Estimates, from a fitted model

Columns: ML-estimated band gap [electron-volts]; ML-estimated atomic volume [Å³]; ML-estimated static relative permittivity; ML-estimated Debye temperature θ_D [K]
MnB2(ClN)2: 4.51 15.22 6.2 363
Cs4CdI6: 4.22 48.4 6.1 95.7
Tm0.05Y1.95ZnS4: 2.79 23.6 11.7 309
ZnH2I2O7: 4.04 13.00 8.2 252
Rb0.34Li0.66SnI3: 1.77 38.0 24.3 121
Si0.52Ge0.48 (P63/mmc): 1.02 21.1 13.2 463
H5PbTl3: 2.00 17.93 23.9 120
Pr3Ga5WO14 (P321): 3.96 12.85 20.1 395